Estimates, from a fitted model

Columns: ML-estimated thermal conductivity [W/(m K)]; ML-estimated atomic volume [Å^3]; ML-estimated bulk modulus K [GPa]; ML-estimated heat of formation [eV/atom]; ML-estimated Debye temperature [kelvins]
Ce1 Nb1 O5 S2 Sb2: 1.42 16.8 70 -2.1 300
As4Ge4S8.1: 2.99 25 16.4 -0.31 203
Ag1 Li1 S1: 1.16 17.5 54 -0.78 273
Al9 Ga2 Sr1 [P6/mmm]: 26.9 19.3 67 -0.17 375
Ba2 Ca1 Sb2 [P-3m1]: 1.23 40 27.9 -1.2 174
Ag1 O3: 5.4 13.1 31.6 0.13 249
Cu0.55Co0.12Ni0.28CrTe2: 1.45 22 56 -0.32 205
GePtO4: 21.3 10.2 248 -1.2 504
EuGe2Br2O2: 1.36 23 28.1 -1.8 196
Se2Mo3S4: 35.7 18.5 54 -0.9 293
Na3 P1 S2 Sr2: 2.13 25 37.8 -1.4 329
praseodymium dititanate: 1.76 12.4 169 -3.6 500
O19 Rb7 Si2 Ta3 Zn4: 1.41 15.6 67 -2.6 321
Al0.73B0.27N: 18.9 9.4 227 -1.5 999